A fitted model's guesses:

When the cobalt titanium niobium oxide CoTiNbO₆ in P4₂nm is calculated with ML-r²SCAN+U, the hole mass is 3.2 m₀.

We ran ML-r²SCAN+rVV10 on the lead scandium sulfide Pb₂Sc₂S₅ in P3̄m1 and found that its hole mass is 0.5 m₀.